Machine-learning estimates, not calculations

wurtzite AlN (P63mc), Ga on Al's site next to interstitial H
functional: surrogate DFT-HSE06
pair binding energy (positive if bound) for neutral defects: -0.02 eV

rutile GeO₂, sodium–fluorine complex (Naᵢ–Fᵢ)
functional: ML-predicted DFT-HSE06
pair binding energy (positive if bound) for Fᵢ (q = 0) + Naᵢ (q = +1) → (Fᵢ-Naᵢ) (q = +1): 0.42 eV

ZnSe, carbon–carbon complex (C_Zn–C_Se)
functional: ML-DFT-HSE06
pair binding energy (positive if bound) for neutral defects: 3.89 eV

4H-SiC (P63mc), N on C's site next to Sn on C's site
functional: ML-predicted DFT-HSE06
pair binding energy (positive if bound) for N_C (q = +1) + Sn_C (q = 0) → (N_C-Sn_C) (q = +1): 0.27 eV

diamond cubic Si (Fd-3m), N on Si's site next to interstitial Cu
functional: ML-estimated DFT-HSE06
pair binding energy (positive if bound) for N_Si (q = -1) + Cuᵢ (q = +1) → (N_Si-Cuᵢ) (q = 0): 1.51 eV

α-Al₂O₃, niobium–iron complex (Nb_Al–Fe_Al)
functional: estimated DFT-HSE06
pair binding energy (positive if bound) for Fe_Al (q = -1) + Nb_Al (q = +1) → (Fe_Al-Nb_Al) (q = 0): 1.06 eV

C (Fd-3m), Cl on C's site next to Mn on C's site
functional: ML-predicted DFT-HSE06
pair binding energy (positive if bound) for Cl_C (q = -1) + Mn_C (q = 0) → (Cl_C-Mn_C) (q = -1): 4.08 eV

zinc blende Si₀.₅Ge₀.₅, lithium–boron complex (Li_Ge–B_Ge), modeled as an ordered alloy
functional: surrogate DFT-HSE06
pair binding energy (positive if bound) for B_Ge (q = -1) + Li_Ge (q = -2) → (B_Ge-Li_Ge) (q = -3): -0.36 eV

rutile TiO₂, complex of a vanadium interstitial and a tantalum-for-titanium substitution
functional: ML-predicted DFT-HSE06
pair binding energy (positive if bound) for Ta_Ti (q = +1) + vanadiumᵢ (q = +1) → (Ta_Ti-vanadiumᵢ) (q = +2): 0.09 eV

InP, titanium–aluminum complex (Ti_In–Al_In)
functional: surrogate DFT-HSE06
pair binding energy (positive if bound) for Al_In (q = 0) + Ti_In (q = +1) → (Al_In-Ti_In) (q = +1): -0.05 eV

AlAs, indium–beryllium complex (In_Al–Be_Al)
functional: ML-estimated DFT-HSE06
pair binding energy (positive if bound) for Fermi energy at the valence band edge: 0.05 eV

m-ZrO₂, strontium–lithium complex (Sr_Zr–Li_Zr)
functional: ML-DFT-HSE06
pair binding energy (positive if bound) for Li_Zr (q = -1) + Sr_Zr (q = -2) → (Li_Zr-Sr_Zr) (q = -3): 0.92 eV

GaN, chlorine–hafnium complex (Clᵢ–Hf_Ga)
functional: ML-DFT-HSE06
pair binding energy (positive if bound) for Hf_Ga (q = +1) + Clᵢ (q = 0) → (Hf_Ga-Clᵢ) (q = +1): 0.47 eV

bixbyite In₂O₃, tungsten–manganese complex (W_In–Mn_In)
functional: ML-DFT-HSE06
pair binding energy (positive if bound) for Mn_In (q = +1) + W_In (q = +3) → (Mn_In-W_In) (q = +4): -0.75 eV

antiferrodistortive SrTiO₃, zinc–tungsten complex (Zn_Ti–W_Ti)
functional: ML-predicted DFT-HSE06
pair binding energy (positive if bound) for W_Ti (q = +2) + Zn_Ti (q = -2) → (W_Ti-Zn_Ti) (q = 0): 0.23 eV

wurtzite ZnO (P63mc), Na on Zn's site next to Na on Zn's site
functional: ML-estimated DFT-HSE06
pair binding energy (positive if bound) for Na_Zn (q = -1) + Na_Zn (q = -1) → (Na_Zn-Na_Zn) (q = -2): -0.56 eV

β-Si₃N₄, potassium–arsenic complex (Kᵢ–As_Si)
functional: ML-estimated DFT-HSE06
pair binding energy (positive if bound) for neutral defects: 3.8 eV

rhombohedral perovskite LaAlO₃, zinc–silicon complex (Zn_Al–Si_Al)
functional: estimated DFT-HSE06
pair binding energy (positive if bound) for Si_Al (q = +1) + Zn_Al (q = +1) → (Si_Al-Zn_Al) (q = +2): 0.08 eV

β-Ga2O3 (C2/m), Hf on Ga's site next to Mo on Ga's site
functional: ML-predicted DFT-HSE06
pair binding energy (positive if bound) for Fermi energy at mid-gap: -0.32 eV

cubic BAs (F-43m), Si on B's site next to interstitial Cu
functional: ML-predicted DFT-HSE06
pair binding energy (positive if bound) for neutral defects: 0.93 eV

2H-WSe₂, cadmium–bromine complex (Cd_W–Br_Se)
functional: estimated DFT-HSE06
pair binding energy (positive if bound) for neutral defects: 1.97 eV

CdTe, potassium–silver complex (Kᵢ–Ag_Cd)
functional: ML-predicted DFT-HSE06
pair binding energy (positive if bound) for Fermi energy at the conduction band edge: 0.45 eV

ferroelectric orthorhombic HfO₂, vacancy–lithium complex (Va_O–Li_Hf)
functional: ML-estimated DFT-HSE06
pair binding energy (positive if bound) for Li_Hf (q = 0) + Va_O (q = +2) → (Li_Hf-Va_O) (q = +2): 1.37 eV

InGaZnO₄ (P2/m), nitrogen–germanium complex (N_O–Ge_Zn), modeled as an ordered alloy
functional: ML-DFT-HSE06
pair binding energy (positive if bound) for Ge_Zn (q = +2) + N_O (q = 0) → (Ge_Zn-N_O) (q = +2): -0.02 eV